Estimated by a model fitted to DFT

Interstitial Cr atoms in charge state +3 in fluorite CaF2 was studied in estimated r2SCAN, where its migration enthalpy equals 2.46 eV.
Within ML-predicted HSE06, Mn on interstitial sites, q = +1 in GaSb (zinc-blende) is found to have an energy barrier for diffusion (excluding formation) of 0.62 eV.
Hf at a site normally held by Ga in the first coordination shell of N at a site normally held by P in cubic GaP was studied in ML-predicted HSE06, where its pair binding energy for a Fermi level at the valence band's top equals 0.23 eV.
The nearest-neighbour configuration of an interstitial Cl atom and substitutional Fe on the In site in bixbyite In2O3 was studied in ML-predicted HSE06, where its neutral complex dissociation energy equals 1.07 eV.
Within surrogate HSE06, a complex of a fluorine atom occupying a nitrogen site and magnesium on the boron site in cubic BN is found to have a pair binding energy (F_N(+1) + Mg_B(-1) → F_N–Mg_B(0)) of 2.57 eV.
W(Si) diffusing via V(Si) in CoSi2 (fluorite-type) was studied in estimated r2SCAN, where its migration energy equals 2.48 eV.
Within ML-estimated HSE06, I hopping via vacancies in Y3Al5O12 [Ia-3d] (garnet, on O's site, paired with a vacancy of O, charge +3) is found to have a diffusion barrier of 2.43 eV.
Zn_int(0) in Al2O3 [R-3c] (corundum) was studied in estimated r2SCAN, where its rate-limiting migration barrier equals 1.47 eV.
Within ML-estimated HSE06, a vacancy on the O sublattice next to B substituting for Zr in m-ZrO2 is found to have a binding energy of the neutral pair of 4.01 eV.
The 1NN complex of the Ba-on-Hf substitution with Ca on the Zr sublattice in Hf0.5Zr0.5O2 in hafnia's polar orthorhombic form, with Hf and Zr in alternate (001) planes was studied in ML-estimated HSE06, where its E_B (neutral) equals 1.16 eV.
The Sc_Si-Fe_i pair in alpha-quartz SiO2 [P3221] was studied in ML-HSE06, where its E_B (neutral) equals 4.51 eV.
Ti at a site normally held by Hf paired with Br substituting for O at nearest-neighbour distance in HfO2 [Pca21] was studied in ML-HSE06, where its neutral complex dissociation energy equals 2.56 eV.